A fitted model's guesses for materials that may not exist (not calculations).

[ML-r²SCAN] amorphous SiO2/HfO2 with an oxide layer of 50% Po and 50% Ta (remark: a learned potential made the glass; this method failed a lab check; the HfO2 is largely crystalline): threshold shift = -0.803 V
[ML-r²SCAN] a-SiO2/a-HfO2 interface with Be–Yb oxide interlayer (cation ratio 50:50) (remark: a learned potential made the glass; this method failed a lab check; the HfO2 is largely crystalline): threshold shift = -0.139 V
[ML-r²SCAN] a-SiO2/a-HfO2 interface with Zr–Mo oxide interlayer (cation ratio 75:25) (remark: a learned potential made the glass; this method failed a lab check; the HfO2 is largely crystalline): threshold shift = -0.143 V
[ML-r²SCAN] a-SiO2/a-HfO2 interface with Po–Th oxide interlayer (cation ratio 50:50) (remark: a learned potential made the glass; this method failed a lab check; the HfO2 is largely crystalline): threshold shift = -0.785 V
[ML-r²SCAN] a-SiO2/a-HfO2 interface with Tb–Nb oxide interlayer (cation ratio 75:25) (remark: a learned potential made the glass; this method failed a lab check; the HfO2 is largely crystalline): threshold shift = -0.285 V
[ML-r²SCAN] amorphous SiO2/HfO2 with an oxide layer of 50% In and 50% Ca (remark: a learned potential made the glass; this method failed a lab check; the HfO2 is largely crystalline): threshold shift = -0.581 V
[ML-r²SCAN] a-SiO2/a-HfO2 interface with In–Ta oxide interlayer (cation ratio 75:25) (remark: a learned potential made the glass; this method failed a lab check; the HfO2 is largely crystalline): threshold shift = -0.116 V
[ML-r²SCAN] a-SiO2/a-HfO2 interface with Be–Ta oxide interlayer (cation ratio 75:25) (remark: a learned potential made the glass; this method failed a lab check; the HfO2 is largely crystalline): threshold shift = 0.103 V
[ML-r²SCAN] amorphous SiO2/HfO2 with an oxide layer of 50% Eu and 50% La (remark: a learned potential made the glass; this method failed a lab check; the HfO2 is largely crystalline): threshold shift = -0.547 V
[ML-r²SCAN] a-SiO2/a-HfO2 interface with Dy–Li oxide interlayer (cation ratio 50:50) (remark: a learned potential made the glass; this method failed a lab check; the HfO2 is largely crystalline): threshold shift = -0.677 V
[ML-r²SCAN] amorphous SiO2/HfO2 with an oxide layer of 75% P and 25% Sc (remark: a learned potential made the glass; this method failed a lab check; the HfO2 is largely crystalline): threshold shift = -0.395 V
[ML-r²SCAN] amorphous SiO2/HfO2 with an oxide layer of 50% Be and 50% Ra (remark: a learned potential made the glass; this method failed a lab check; the HfO2 is largely crystalline): threshold shift = -0.669 V
[ML-r²SCAN] a-SiO2/a-HfO2 interface with Nb–Ga oxide interlayer (cation ratio 75:25) (remark: a learned potential made the glass; this method failed a lab check; the HfO2 is largely crystalline): threshold shift = -0.093 V
[ML-r²SCAN] a-SiO2/a-HfO2 interface with Cs–Nb oxide interlayer (cation ratio 50:50) (remark: a learned potential made the glass; this method failed a lab check; the HfO2 is largely crystalline): threshold shift = -1.214 V
[ML-r²SCAN] a-SiO2/a-HfO2 interface with C–V oxide interlayer (cation ratio 50:50) (remark: a learned potential made the glass; this method failed a lab check; the HfO2 is largely crystalline): threshold shift = -0.357 V